Task: estimate the ML-HSE06+SOC result for the interface of AlAs1−xSbx (x = 0.3125) with InxAl1−xAs (x = 0.9375), (001) orientation, at the in-plane lattice constant of CdTe (remark: this method failed a lab check).
Answer: electron barrier from the first layer into the second -0.82 eV

Q: What does ML-r2SCAN with HSE06 band edges give for V on In's site in InSb (P63mc) (remark: further charges may be stable)?
A: The transition level above valence band (0/-1) is 0.48 eV.

Task: estimate the ML-r2SCAN result for ZrCr2 in contact with CdZnTe2(001).
Answer: interface energy 0.34 J/m²

Task: estimate the ML-r2SCAN result for a neutral oxygen vacancy (VO) in RbBa3O2 (Cmcm) (O-rich conditions).
Answer: formation energy 5.91 eV

Task: estimate the ML-r2SCAN result for BiOsInO6 (P42nm).
Answer: plasma frequency 0.76 eV

Task: estimate the ML-r2SCAN+U result for NaCoCl3·2H2O (Pcca) (remark: without LO-TO splitting).
Answer: highest zone-center phonon frequency 3683 cm⁻¹

Q: What does ML-HSE06 give for Cs2Cu2Ti3O10 (Cmce)?
A: The formation energy is -2.17 eV per atom.

Task: estimate the ML-PBEsol result for YZrN2 (P4/mmm).
Answer: resistivity at 300 K 12.4 μΩ cm